Estimated by a model fitted to DFT

## NbPd$_3$ (101)/ScS (100)
estimated r²SCAN+rVV10 results
work of separation: 1.98 J/m^2

## WSi$_2$ (101)/cubic CuI (110)
estimated r²SCAN+rVV10 results
remark: this method failed a lab check: work of separation
work of separation: 0.95 J/m^2

## C2/m SrBi2O4(100) on F-43m AlSb(110)
estimated r²SCAN+rVV10 results
work of separation: 0.89 J/m^2

## NbIr$_3$ (111)/Co$_2$MnGa (111)
estimated r²SCAN+rVV10 results
work of separation: 5.03 J/m^2

## Mo$_2$N (100)/Ba$_2$Bi$_2$O$_5$ (100)
estimated r²SCAN+rVV10 results
remark: this method failed a lab check: work of separation
work of separation: 1.45 J/m^2

## NiSi (001)/ZnP$_2$ (001)
estimated r²SCAN+rVV10 results
remark: this method failed a lab check: work of separation
work of separation: 1.63 J/m^2

## Cu$_3$Au (111)/Ta$_2$Si (101)
estimated r²SCAN+rVV10 results
remark: this method has passed no lab check, and failed one on pairs that react
work of separation: 3.54 J/m^2

## V$_3$B$_2$ (100)/BaZrO$_3$ (100)
estimated r²SCAN+rVV10 results
remark: this method failed a lab check: work of separation
work of separation: 2.66 J/m^2

## YB$_2$ (11$\bar{2}$0)/AlInAs$_2$ (001) [zincblende (100)]
estimated r²SCAN+rVV10 results
remark: this method failed a lab check: work of separation
work of separation: 2.06 J/m^2

## P63/mmc BaAgP(0001) on P63/mmc Sc2O2S(0001)
estimated r²SCAN+rVV10 results
work of separation: 0.45 J/m^2

## P63/mmc Er(0001) on Pnma BaCO3(100)
estimated r²SCAN+rVV10 results
remark: this method failed a lab check: work of separation
work of separation: 1.38 J/m^2

## P63/mmc PtSb(10-11) on Fm-3m Co(111)
estimated r²SCAN+rVV10 results
work of separation: 2.9 J/m^2

## Fdd2 Y3Ge5(010) on R-3m CaCN2(01-12)
estimated r²SCAN+rVV10 results
remark: this method failed a lab check: work of separation
work of separation: 0.77 J/m^2

## MgAu (111)/Ti$_2$AlN (0001)
estimated r²SCAN+rVV10 results
work of separation: 3.24 J/m^2

## Be (0001)/Cr$_2$AlC (0001)
estimated r²SCAN+rVV10 results
work of separation: 4.95 J/m^2

## rhombohedral InSe (0001)/CuInSe$_2$ (101)
estimated r²SCAN+rVV10 results
work of separation: 0.19 J/m^2

## Ir (111)/Ta$_4$N$_5$ (001)
estimated r²SCAN+rVV10 results
work of separation: 3.42 J/m^2

## V (110)/Te (10$\bar{1}$0)
estimated r²SCAN+rVV10 results
remark: this method failed a lab check: work of separation
work of separation: 3.09 J/m^2

## Mg (10$\bar{1}$1)/NbPd$_3$ (112)
estimated r²SCAN+rVV10 results
work of separation: 2.89 J/m^2

## Pt$_2$Si (101)/CrI$_3$ (0001)
estimated r²SCAN+rVV10 results
remark: this method failed a lab check: work of separation
work of separation: 0.89 J/m^2

## PrCd (110)/Cu$_3$VS$_4$ (110)
estimated r²SCAN+rVV10 results
remark: this method failed a lab check: work of separation
work of separation: 1.88 J/m^2

## Pd(001) on Nb2C(01−12) (anti-CdI2 structure)
estimated r²SCAN+rVV10 results
remark: this method has passed no lab check, and failed one on pairs that react
work of separation: 4.17 J/m^2

## ScPd$_3$ (110)/HgF$_2$ (100)
estimated r²SCAN+rVV10 results
remark: this method failed a lab check: work of separation
work of separation: 3.97 J/m^2

## Ni$_3$Si (111)/KSnAs (10$\bar{1}$0)
estimated r²SCAN+rVV10 results
remark: this method failed a lab check: work of separation
work of separation: 1.39 J/m^2

## TiTc (111)/TbHg (111)
estimated r²SCAN+rVV10 results
work of separation: 3.43 J/m^2

## Ru (10$\bar{1}$0)/CuGaSe$_2$ (101)
estimated r²SCAN+rVV10 results
remark: this method failed a lab check: work of separation
work of separation: 2.52 J/m^2

## Sc$_2$C (0001)/SiO$_2$ (100) [P4$_1$2$_1$2]
estimated r²SCAN+rVV10 results
remark: this method failed a lab check: work of separation
work of separation: 3.33 J/m^2

## P63/mmc Ti(10-10) on Fm-3m NaCl(100)
estimated r²SCAN+rVV10 results
remark: this method failed a lab check: work of separation
work of separation: 0.74 J/m^2

## Zn (0001)/TaN-terminated Ta$_2$N (11$\bar{2}$1)
estimated r²SCAN+rVV10 results
remark: this method has passed no lab check, and failed one on pairs that react
work of separation: 2.56 J/m^2

## Au(111) on CaMoO4(001) (scheelite structure)
estimated r²SCAN+rVV10 results
remark: this method failed a lab check: a work of adhesion's change between two substrates
work of separation: 0.44 J/m^2

## Fd-3m LaNi2(100) on Cmcm ZrSi2(001)
estimated r²SCAN+rVV10 results
work of separation: 2.99 J/m^2

## I41/amd Sn(100) on Ibam Ba2ZnAs2(110)
estimated r²SCAN+rVV10 results
remark: this method failed a lab check: work of separation
work of separation: 0.83 J/m^2